# Surrogate-model predictions for possibly hypothetical materials (not first-principles results)

[ML-r2SCAN with hybrid band edges] Lu2Ti2O7 in contact with 4H-SiC (remark: a learned potential made the glass; this method failed a lab check): conduction-edge offset (Lu2Ti2O7 relative to 4H-SiC) = -0.16 eV
[ML-DFT-HSE06] Li4ScTi2N5 [P21/c]: estimated band-gap energy = 2.62 eV